Output of a DFT surrogate for real and hypothetical materials:

We ran ML-HSE06 with spin-orbit coupling on Na₄P₂S₆ (sodium hexathiohypodiphosphate) (space group C2/m) and found that its predicted band gap is 3.86 eV. When Hg₉Al₂₂Si₉As₄₀ (space group P2) is calculated with ML-HSE06, the predicted band gap is 1.67 eV. We ran ML-HSE06 on Ca₃PtSb₃ (space group C2/m) and found that its predicted band gap is 0.00 eV. When Sc₃₁AsO₆₄ (space group Cm) is calculated with ML-HSE06, the predicted band gap is 5.16 eV. When Al₂₇BiAs₂₆ (space group F4̄3m) is calculated with ML-HSEsol, the predicted band gap is 1.75 eV. When LiGaBr₄ (lithium tetrabromogallate) (space group I4̄) is calculated with ML-HSE06, the predicted band gap is 4.94 eV. When Ra₃Si₈SnSe₂₄ (space group C2/c) is calculated with ML-HSE06, the predicted band gap is 2.20 eV. When Ba27O26 (space group Fm-3m) is calculated with ML-HSE06, the predicted band gap is 0.00 eV.